Properties predicted by machine learning for real and hypothetical materials

With ML-r2SCAN, we obtain for a-ZrO2 with a Zr3Mn metal gate (remark: a learned potential made the glass) an unrelaxed W_sep of 4.00 J m⁻².
With ML-r2SCAN, we obtain for crystalline Zr3Al on amorphous Al2O3 (remark: a learned potential made the glass) an unrelaxed W_sep of 3.45 J m⁻².
Calculations on a-Al2O3 with a crystalline Zr3TiC4 metal gate with ML-r2SCAN (remark: a learned potential made the glass) yield an unrelaxed W_sep of 1.91 J m⁻².
With ML-r2SCAN, we obtain for a-HfSiO4 with a crystalline HfTaN2 metal gate (remark: a learned potential made the glass) an unrelaxed W_sep of 0.79 J m⁻².
Calculations on a-Al2O3 with a largely disordered Cr3Ir metal gate, interfacial oxygen 4.5 nm⁻² with ML-r2SCAN (remark: a learned potential made the glass) yield an unrelaxed W_sep of 2.08 J m⁻².
Calculations on a-HfSiO4 with an In3Al metal gate with ML-r2SCAN (remark: a learned potential made the glass) yield an unrelaxed W_sep of 0.44 J m⁻².
Calculations on a-SiO2 with a NiTc metal gate with ML-r2SCAN (remark: a learned potential made the glass) yield an unrelaxed W_sep of 0.86 J m⁻².
With ML-r2SCAN, we obtain for a-SiO2 with an Ir3Pb metal gate (remark: a learned potential made the glass) an unrelaxed W_sep of 0.13 J m⁻².